These calculated values have been blurred a little, so none is exact

1. 4H-SiC (space group P63mc), nearest-neighbour pair of the Sc_Si substitutional defect and a single F interstitial: approximate HSE06 energy lowering upon pairing, Sc_Si(-1) + F_i(-1) → Sc_Si–F_i(-2) 0.18 eV
2. silicon, nearest-neighbor pair of a Si_i interstitial and antimony in place of one silicon atom: approximate HSE06 (remark: Sb_Si–Si_i(+1) is lower with its parts further apart) reaction energy gain for Sb_Si(+1) + Si_i(0) → Sb_Si–Si_i(+1) 0.25 eV
3. HfZrO4 (space group Pc), nearest-neighbor pair of a vacancy on the Hf site and Si substituting for Hf, an ordered alloy: approximate HSE06 (remark: the host may rearrange around Si_Hf–v_Hf(0); v_Hf(0) can rearrange into a lower defect; the host may rearrange around v_Hf(0); v_Hf can rearrange into a lower defect) energy gain upon Si_Hf(0) + v_Hf(0) → Si_Hf–v_Hf(0) 1.38 eV
4. monoclinic HfO2, nearest-neighbour configuration of the F-on-O substitution and the O vacancy: approximate HSE06 energy released by the reaction F_O(+1) + v_O(-1) → F_O–v_O(0) 0.43 eV
5. hafnon, HfSiO4, P_Si-Y_Hf complex: approximate HSE06 association energy for P_Si(+1) + Y_Hf(0) → P_Si–Y_Hf(+1) 0.21 eV
6. c-BN, Be_B-V_N complex: approximate HSE06 (remark: v_N can rearrange into a lower defect) binding energy with pair and constituents neutral 5.82 eV
7. zircon, ZrSiO4, Y_Zr-H_i complex: approximate HSE06 binding energy of the complex formed via Y_Zr(-1) + H_i(+1) → Y_Zr–H_i(0) 0.66 eV
8. crystalline InGaZnO4, with Ga and Zn ordered in rows, N occupying one O site as a nearest neighbour of Mg at a site normally held by Zn: approximate HSE06 binding energy associated with Mg_Zn(0) + N_O(0) → Mg_Zn–N_O(0) 0.33 eV
9. α-quartz SiO2, one Sn atom in place of a host Si atom immediately neighbouring substitutional S on the O site: approximate HSE06 neutral complex dissociation energy 1.15 eV
10. zinc-blende GaAs (space group F-43m), As on Ga's site next to Sn on Ga's site: approximate HSE06 binding energy (positive if they attract) (As_Ga(0) + Sn_Ga(+1) → As_Ga–Sn_Ga(+1)) -0.01 eV
11. α-Al2O3, Ge on the Al site next to a Zr_Al substitution: approximate HSE06 neutral-state association energy 2.6 eV
12. wurtzite AlN (space group P63mc), complex of substitutional B on the Al sublattice and Be replacing an Al atom: approximate HSE06 binding energy (positive if they attract) (B_Al(0) + Be_Al(-1) → B_Al–Be_Al(-1)) -0.46 eV